Surrogate-model predictions

ML-HSE06 predicts that the nearest-neighbour pair of Ag substituting for Ge and substitutional As on the Ge site in diamond-cubic Ge [Fd-3m] has a E_B (neutral) of 1.38 eV.
estimated HSE06 gives B in place of one Hf atom next to Sn on the Hf site in monoclinic HfO2 a binding energy (positive if they attract) (Fermi level at mid-gap) of 0.27 eV.
ML-HSE06 gives P on O's site next to interstitial K in quartz-type GeO2 an energy lowering upon pairing, P_O(0) + K_i(+1) → P_O–K_i(+1) of 0.48 eV.
ML-estimated HSE06 gives Se occupying one As site immediately neighbouring Mn at an interstitial site in ZB GaAs (remark: shallow levels aren't counted) a transition level below conduction band (+1/0) of 0.1 eV.
ML-predicted HSE06 gives Fe on Al's site next to Y on Al's site in α-Al2O3 an association energy for Fe_Al(+2) + Y_Al(0) → Fe_Al–Y_Al(+2) of 0.27 eV.
ML-HSE06 predicts that the P_Si-Co_i pair in diamond cubic Si [Fd-3m] has a complex binding energy for total charge 0 of 0.24 eV.
estimated HSE06 gives a nearest-neighbor pair of a manganese atom at an interstitial site and chlorine replacing an oxygen atom in baddeleyite (ZrO2) a binding energy for E_F pinned at the conduction band's bottom of 0.41 eV.
surrogate HSE06 predicts that the Cu_Mo substitutional defect and a single Mo vacancy on neighbouring sites in 2H-MoS2 has a complex binding energy, Cu_Mo(-2) + v_Mo(-1) → Cu_Mo–v_Mo(-3) of 0.87 eV.
ML-estimated HSE06 gives the 1NN complex of one O atom in place of a host C atom with Sb at a site normally held by C in 4H-SiC an energy lowering upon pairing, O_C(+2) + Sb_C(+1) → O_C–Sb_C(+3) of -0.52 eV.
ML-estimated HSE06 predicts that a complex of a Cd_Ga substitution and Ga substituting for N in wurtzite GaN (remark: shallow levels aren't counted) has a thermodynamic charge transition level (+3/+1) from the valence band of 1.44 eV.
surrogate HSE06 predicts that the Hf-on-Ca substitution directly beside Mn occupying one Ca site in CaF2 [Fm-3m] has a binding energy (positive if they attract) (Hf_Ca(+2) + Mn_Ca(+2) → Hf_Ca–Mn_Ca(+4)) of -1.17 eV.
estimated HSE06 predicts that O on As's site next to W on Al's site in cubic AlAs has a binding energy (positive if they attract) (Fermi level at the valence band's top) of -0.11 eV.
ML-HSE06 predicts that Ge on In's site next to interstitial Mn in bixbyite In2O3 (remark: shallow levels aren't counted) has a transition level for +2/+1 relative to the VBM of 2.27 eV.
ML-HSE06 gives Ti in place of one Sn atom paired with a H interstitial in rutile SnO2 (remark: shallow levels aren't counted) a +2/+1 charge-state transition energy above the VBM of 0.04 eV.
ML-estimated HSE06 gives indium at a beryllium site paired with a vacancy on the beryllium site in wurtzite BeO a binding energy (positive if they attract) (In_Be(+1) + v_Be(+1) → In_Be–v_Be(+2)) of 0.14 eV.
ML-r2SCAN gives mobile interstitial B in Ir [Fm-3m] (fcc) a rate-limiting migration barrier of 1.37 eV.